Estimates, from a fitted model

Columns: ML-estimated direct gap [eV]; ML-estimated Young modulus [GPa]; ML-estimated thermal conductivity λ [W/(cm K)]; ML-estimated melting temperature T_m [K]
Cs2AgBiI3.37Br2.63: 2.2 21.7 0.0030 810
HfLi2O3: 5.8 169 0.039 2100
RbEuBr3: 3.4 21.8 0.008 960
Al0.15In0.85P: 1.9 89 0.11 1300
La1.3Bi0.7S3: 1.8 79 0.009 1600
CaO3: 4.9 98 0.026 1100
BaGd0.9Y0.1AuSe3: 2.1 63 0.0078 1500
NdCa6N5: 2.4 106 0.025 1700
InEr3S6 [Pnnm]: 2.3 86 0.014 1600
CuCd0.9Hg0.1AlTe3: 1.7 52 0.013 1200
Mo0.54W0.46GeSe4: 1.1 55 0.029 1100
TiRb2I5Br: 1.3 15.4 0.0040 740
BiAu0.21Fe0.79Br6: 1.5 17.3 0.0060 560
La0.8Bi1.2Se3: 1.0 56 0.0064 1300
Zn0.4Mg0.6MoO4: 4.9 88 0.021 1300
ZnSi4N6: 5.6 309 0.17 2000